Estimates, from a fitted model

At room temperature, Ga4C3 has an ML-estimated elastic constant C44 of 74 GPa. At room temperature the ML-estimated elastic stiffness c_44 of Rb2AgBiBr6 is approximately 7.0 GPa.